Estimated by a model fitted to DFT

1. Ru(0001)/rock salt-type ZrN(110): ML-estimated r2SCAN+rVV10 (remark: this method has passed no lab check, and failed one on pairs that react) work of separation 3.89 J/m²
2. trigonal Ge2As2Te5(0001) with a rhombohedral NaHoS2(0001) overlayer: ML-estimated r2SCAN+rVV10 work of separation 0.32 J/m²
3. cubic MgPd(100) with a tetragonal BaNb7O9(001) overlayer: ML-estimated r2SCAN+rVV10 work of separation 1.42 J/m²
4. Ir(111)/α-MoB-type MoB(112): ML-estimated r2SCAN+rVV10 (remark: this method has passed no lab check, and failed one on pairs that react) work of separation 4.97 J/m²
5. Na(110) on Ta2C(01−12) (anti-CdI2 structure): ML-estimated r2SCAN+rVV10 (remark: this method has passed no lab check, and failed one on pairs that react) work of separation 1.36 J/m²
6. cubic NdZn(110) with an orthorhombic BaAg2(011) overlayer: ML-estimated r2SCAN+rVV10 work of separation 1.36 J/m²
7. cubic RbCl(110) with a tetragonal Cu2ZnGeS4(110) overlayer: ML-estimated r2SCAN+rVV10 work of separation 0.38 J/m²
8. P42/m La2Pd2O5(100) on Pnma Sr2Sn(100): ML-estimated r2SCAN+rVV10 work of separation 1.19 J/m²
9. hexagonal Pt2Ge(10-11) with a cubic V(100) overlayer: ML-estimated r2SCAN+rVV10 work of separation 4.96 J/m²
10. orthorhombic AlGaN2(010) [wurtzite (10-10)] with an orthorhombic Hf3AlN(021) overlayer: ML-estimated r2SCAN+rVV10 (remark: this method failed a lab check: work of separation) work of separation 3.35 J/m²
11. tetragonal CuInS2(110) with a rhombohedral Ni3S2(01-12) overlayer: ML-estimated r2SCAN+rVV10 (remark: this method failed a lab check: work of separation) work of separation 1.75 J/m²
12. tetragonal BaS3(001) with a cubic GdSb(100) overlayer: ML-estimated r2SCAN+rVV10 (remark: this method failed a lab check: work of separation) work of separation 1.11 J/m²